# Neural-network predictions for possibly hypothetical materials (not simulated directly)

[ML-r2SCAN with spin–orbit coupling] Sr4PbSb4O11 [P-1, triclinic]: spin splitting of the valence band = 0.0 meV
[ML-r2SCAN with spin–orbit coupling] Pb2AcIBrF5 [C2]: spin splitting of the valence band = 18.4 meV
[ML-r2SCAN with spin–orbit coupling] N11H12F6 [P-1, triclinic]: spin splitting of the valence band = 0.0 meV
[ML-r2SCAN with spin–orbit coupling] ZnY2O4 [Cmcm]: spin splitting of the valence band = 0.0 meV
[ML-r2SCAN with spin–orbit coupling] NaBeAcF6 [P21/m, monoclinic]: spin splitting of the valence band = 0.0 meV
[ML-r2SCAN with spin–orbit coupling] C10H14O [Cmc21]: spin splitting of the valence band = 0.0 meV
[ML-r2SCAN with spin–orbit coupling] K3InV2O8 [P-3m1, trigonal]: spin splitting of the valence band = 0.0 meV
[ML-r2SCAN with spin–orbit coupling] C12H10BrF3O3 [P-1, triclinic]: spin splitting of the valence band = 0.0 meV
[ML-r2SCAN with spin–orbit coupling] YPTeO3 [P-1, triclinic]: spin splitting of the valence band = 0.0 meV
[ML-r2SCAN with spin–orbit coupling] K2Th(AsO4)2 [I41/amd, tetragonal]: spin splitting of the valence band = 0.0 meV
[ML-r2SCAN with spin–orbit coupling] dipotassium oxide [R-3m, rhombohedral]: spin splitting of the valence band = 0.0 meV
[ML-r2SCAN with spin–orbit coupling] Gd3Co2ScO9 [P-3m1]: spin splitting of the valence band = 0.0 meV